Estimated by a model fitted to DFT

Calculations on Im-3 cobalt triantimonide (110) on Fm-3m lead selenide (110) with estimated r²SCAN+rVV10 yield a work of separation of 0.97 J/m².
With estimated r²SCAN+rVV10, we obtain for C2221 BaNb2O6(010) on F-43m GaSb(110) a work of separation of 0.67 J/m².
Calculations on I41md niobium arsenide (001) on P-421m barium trisulfide (001) with estimated r²SCAN+rVV10 (remark: this method failed a lab check: work of separation) yield a work of separation of 3.13 J/m².
With estimated r²SCAN+rVV10, we obtain for Pnma titanium monosilicide (001) on R-3m diyttrium carbide (0001) a work of separation of 2.56 J/m².
Calculations on I4/mmm In(101) on Pm-3m Cu3Au(111) with estimated r²SCAN+rVV10 yield a work of separation of 2.05 J/m².
With estimated r²SCAN+rVV10, we obtain for Cmcm TaB(010) on F-43m LiZnN(110) (remark: this method failed a lab check: work of separation) a work of separation of 3.86 J/m².
With estimated r²SCAN+rVV10, we obtain for lanthanum phosphate (010) (monazite structure) covered by indium(101) (remark: this method failed a lab check: a work of adhesion's change between two substrates) a work of separation of 0.39 J/m².
Calculations on P21212 Pd7Se4(100) on Pm-3n Nb3Au(100) with estimated r²SCAN+rVV10 yield a work of separation of 4.11 J/m².
Calculations on Fm-3m cadmium oxide (100) on F-43m aluminum arsenide (110) with estimated r²SCAN+rVV10 yield a work of separation of 1.43 J/m².
With estimated r²SCAN+rVV10, we obtain for P-43m copper tantalum selenide (100) on Cmc21 Ca3Ti2O7(100) a work of separation of 0.96 J/m².
With estimated r²SCAN+rVV10, we obtain for I4/mmm indium(001) on Fm-3m diiridium phosphide (111) a work of separation of 2.51 J/m².
Calculations on P63/mmc Zr2InN(0001) on R-3m MgB9N(0001) with estimated r²SCAN+rVV10 (remark: this method failed a lab check: work of separation) yield a work of separation of 3.52 J/m².
Calculations on C2/c lanthanum niobate (22-1) on P-3m1 tin diselenide (0001) with estimated r²SCAN+rVV10 yield a work of separation of 0.45 J/m².
Calculations on C2/c Pd5B2(201) on Pm-3m TmAu(111) with estimated r²SCAN+rVV10 yield a work of separation of 3.28 J/m².
Calculations on R-3c LaCuO3(01-12) on Pnnm chromium tetraboride (101) with estimated r²SCAN+rVV10 yield a work of separation of 5 J/m².
Calculations on Cmce gallium(100) on P63/mmc titanium(10-10) with estimated r²SCAN+rVV10 yield a work of separation of 3.2 J/m².